Machine-learning estimates, not calculations

{"compound": "Pnnm NiSb2(010) on Pm-3m VIr3(110)", "method": "ML-r2SCAN+rVV10", "work of separation [J/m²]": 3.4}
{"compound": "hexagonal HfB2 (0001)/cubic LaH2 (111)", "method": "ML-r2SCAN+rVV10", "work of separation [J/m²]": 3.38}
{"compound": "hexagonal MoS2 (0001)/hexagonal Li3P (10-10)", "method": "ML-r2SCAN+rVV10", "work of separation [J/m²]": 0.33}
{"compound": "antiperovskite Ti3AlN (110)/cubic Ta3Al2C (110)", "method": "ML-r2SCAN+rVV10", "work of separation [J/m²]": 4.3}
{"compound": "β-W (111)/cubic NiAl (110)", "method": "ML-r2SCAN+rVV10", "work of separation [J/m²]": 4.28}
{"compound": "tetragonal Nb4N5 (100)/cubic Fe (110)", "method": "ML-r2SCAN+rVV10", "work of separation [J/m²]": 2.78}
{"compound": "tetragonal TaP (101)/orthorhombic Ta5B6 (010)", "method": "ML-r2SCAN+rVV10", "work of separation [J/m²]": 4.26}
{"compound": "Co(0001) on Mo2N(101) (anti-anatase structure)", "method": "ML-r2SCAN+rVV10", "remark": "this method has passed no lab check, and failed one on pairs that react", "work of separation [J/m²]": 3.63}
{"compound": "cubic Ca (111)/cubic CaS (100)", "method": "ML-r2SCAN+rVV10", "remark": "this method failed a lab check: work of separation", "work of separation [J/m²]": 0.55}
{"compound": "pyrochlore La2Zr2O7 (110)/monoclinic SrNb2O6 (010)", "method": "ML-r2SCAN+rVV10", "work of separation [J/m²]": 1.43}
{"compound": "NaTl-type LiGa (111)/hexagonal TaB2 (10-12)", "method": "ML-r2SCAN+rVV10", "work of separation [J/m²]": 2.28}
{"compound": "P41212 Ti5Si4(001) on Pm-3m TiIr3(111)", "method": "ML-r2SCAN+rVV10", "work of separation [J/m²]": 4.38}
{"compound": "TiO2 (100) (P4_2/mnm)/tetragonal FeGa3 (101)", "method": "ML-r2SCAN+rVV10", "work of separation [J/m²]": 1.17}
{"compound": "fcc Ni (110)/tetragonal V8N (110)", "method": "ML-r2SCAN+rVV10", "work of separation [J/m²]": 4.95}
{"compound": "fcc Cu (100)/orthorhombic Y3TaO7 (110)", "method": "ML-r2SCAN+rVV10", "remark": "this method failed a lab check: work of separation", "work of separation [J/m²]": 1.31}
{"compound": "Pb(001) on LiYF4(101) (scheelite structure)", "method": "ML-r2SCAN+rVV10", "remark": "this method failed a lab check: a work of adhesion's change between two substrates", "work of separation [J/m²]": 0.26}
{"compound": "P-62m TaN(10-10) on Pm-3m LaZn(110)", "method": "ML-r2SCAN+rVV10", "work of separation [J/m²]": 3.85}
{"compound": "tetragonal Mo3B2 (110)/orthorhombic BaCeO3 (001)", "method": "ML-r2SCAN+rVV10", "remark": "this method failed a lab check: work of separation", "work of separation [J/m²]": 2.61}
{"compound": "orthorhombic YSi (010)/cubic Ca (110)", "method": "ML-r2SCAN+rVV10", "work of separation [J/m²]": 1.33}
{"compound": "orthorhombic TiSi (001)/monoclinic Ta2O5 (110)", "method": "ML-r2SCAN+rVV10", "remark": "this method failed a lab check: work of separation", "work of separation [J/m²]": 1.54}
{"compound": "B2 PrMg (100)/hexagonal LiPd (10-11)", "method": "ML-r2SCAN+rVV10", "work of separation [J/m²]": 2.02}
{"compound": "P42/mnm MoO2(001) on Pm-3m Sc3InN(100)", "method": "ML-r2SCAN+rVV10", "work of separation [J/m²]": 3.09}
{"compound": "Cu3Au (111) on top of Sn-terminated CaSnO3 (010) (orthorhombic perovskite structure)", "method": "ML-r2SCAN+rVV10", "remark": "this method failed a lab check: a work of adhesion's change between two substrates", "work of separation [J/m²]": 1.44}
{"compound": "rhombohedral Ti2O3 (11-20)/tetragonal CoPt (001)", "method": "ML-r2SCAN+rVV10", "work of separation [J/m²]": 2.94}
{"compound": "Nb (110) on top of CdF2 (111) (fluorite structure)", "method": "ML-r2SCAN+rVV10", "remark": "this method failed a lab check: a work of adhesion's change between two substrates", "work of separation [J/m²]": 1.98}
{"compound": "monoclinic ZrTe3 (001)/δ-NbN (100)", "method": "ML-r2SCAN+rVV10", "work of separation [J/m²]": 1.03}
{"compound": "L10 NbIr (101)/cubic CdF2 (110)", "method": "ML-r2SCAN+rVV10", "remark": "this method failed a lab check: work of separation", "work of separation [J/m²]": 1.92}
{"compound": "rhombohedral KBrO3 (11-20)/aragonite-type NdBO3 (100)", "method": "ML-r2SCAN+rVV10", "work of separation [J/m²]": 0.89}
{"compound": "cubic YZn (100)/cubic YH2 (110)", "method": "ML-r2SCAN+rVV10", "work of separation [J/m²]": 1.98}
{"compound": "orthorhombic TiSi (210)/monoclinic CoGe (100)", "method": "ML-r2SCAN+rVV10", "work of separation [J/m²]": 2.89}
{"compound": "Cmc21 ZrGeTe4(010) on I-42d MgGeP2(100)", "method": "ML-r2SCAN+rVV10", "work of separation [J/m²]": 0.43}
{"compound": "cubic ThN (100)/bcc Na (111)", "method": "ML-r2SCAN+rVV10", "work of separation [J/m²]": 0.55}